Estimated by a model fitted to DFT

[ML-estimated r²SCAN+rVV10] BaGeF₆(011̄2)/LiCoO₂(0001): work of separation = 0.5 J m-2
[ML-estimated r²SCAN+rVV10] P63/mmc SrCuAs(0001) on P-3m1 SnSe2(0001): work of separation = 0.8 J m-2
[ML-estimated r²SCAN+rVV10] La(001) bonded to GeO₂(101) (rutile type) (remark: this method failed a lab check: a work of adhesion's change between two substrates): work of separation = 3.8 J m-2
[ML-estimated r²SCAN+rVV10] I4/mcm Ta2Si(101) on Cmcm CaTi2O4(001): work of separation = 2.5 J m-2
[ML-estimated r²SCAN+rVV10] Na(110)/Sr₃SiO(100) (remark: this method failed a lab check: work of separation): work of separation = 0.4 J m-2
[ML-estimated r²SCAN+rVV10] Fm-3m TiC(100) on P42/mnm RuO2(110): work of separation = 3.1 J m-2
[ML-estimated r²SCAN+rVV10] Co₂FeAl(111)/HfB₂(112̄0): work of separation = 4.4 J m-2
[ML-estimated r²SCAN+rVV10] Fm-3m LiI(111) on Fm-3m PbSe(100): work of separation = 0.4 J m-2
[ML-estimated r²SCAN+rVV10] CdTe(110)/MgF₂(110): work of separation = 0.5 J m-2
[ML-estimated r²SCAN+rVV10] Pbcn BiVO4(010) on Pmc21 AlGaN2(100) [wurtzite (11-20)]: work of separation = 2.2 J m-2
[ML-estimated r²SCAN+rVV10] InS(010)/Bi₂In₄S₉(001): work of separation = 0.8 J m-2
[ML-estimated r²SCAN+rVV10] Pnma TiB(001) on Pmmn TaNi3(010): work of separation = 5.6 J m-2
[ML-estimated r²SCAN+rVV10] Sr₂B₂O₅(001)/monoclinic BiVO₄(010): work of separation = 0.9 J m-2
[ML-estimated r²SCAN+rVV10] Mo₂C(010)/AlAsO₄(011̄2) (remark: this method failed a lab check: work of separation): work of separation = 2.6 J m-2
[ML-estimated r²SCAN+rVV10] ZrN(100)/HfSiS(001): work of separation = 1.3 J m-2
[ML-estimated r²SCAN+rVV10] rhombohedral Ga₂O₃(101̄1)/SrCaSi(100): work of separation = 2.3 J m-2
[ML-estimated r²SCAN+rVV10] P213 PtAl(100) on P-3m1 HfTe2(0001): work of separation = 0.8 J m-2
[ML-estimated r²SCAN+rVV10] HfTe₂(0001)/LaInO₃(110) (remark: this method failed a lab check: work of separation): work of separation = 0.4 J m-2
[ML-estimated r²SCAN+rVV10] Ti₃InN(100)/Ag(110): work of separation = 2.2 J m-2
[ML-estimated r²SCAN+rVV10] K(110)/MoO₃(100) (remark: this method failed a lab check: work of separation): work of separation = 2.6 J m-2
[ML-estimated r²SCAN+rVV10] Al(001) bonded to zircon-structured YVO₄(100) (remark: this method failed a lab check: a work of adhesion's change between two substrates): work of separation = 0.8 J m-2
[ML-estimated r²SCAN+rVV10] MgI₂(0001)/Sb₂Te₃(0001): work of separation = 0.2 J m-2
[ML-estimated r²SCAN+rVV10] NiSb(0001)/Cu₂O(111) (remark: this method failed a lab check: work of separation): work of separation = 2.2 J m-2
[ML-estimated r²SCAN+rVV10] P63/mmc Zn(0001) on Pm-3m HoHg(111): work of separation = 2.1 J m-2